Surrogate-model predictions

[estimated r2SCAN+rVV10] Ti₂O(0001)/Al₄C₃(0001) junction (remark: this method failed a lab check: work of separation): ideal work of separation (W_sep) = 2.26 J m⁻²
[estimated r2SCAN+rVV10] Nb₄O₅(100)/β-MoTe₂(001) junction: ideal work of separation (W_sep) = 1.08 J m⁻²
[estimated r2SCAN+rVV10] I4/m Ta4N5(100) on Cmc21 Ag2GeS3(100) (remark: this method failed a lab check: work of separation): ideal work of separation (W_sep) = 1.87 J m⁻²
[estimated r2SCAN+rVV10] Pd₂Si(0001)/Ge₄As₂Te₇(0001) junction (remark: this method failed a lab check: work of separation): ideal work of separation (W_sep) = 1.12 J m⁻²
[estimated r2SCAN+rVV10] Ba₃MgNb₂O₉(10-12)/Ba₂ZnO₃(010) junction: ideal work of separation (W_sep) = 0.68 J m⁻²
[estimated r2SCAN+rVV10] AlInP₂(112) [zincblende (110)]/YScO₃(001) junction: ideal work of separation (W_sep) = 1.82 J m⁻²
[estimated r2SCAN+rVV10] Pm-3m ScAl3(100) on P-3m1 TiSe2(0001): ideal work of separation (W_sep) = 1.23 J m⁻²
[estimated r2SCAN+rVV10] Mo(110)/RuB₂(110) junction: ideal work of separation (W_sep) = 5.03 J m⁻²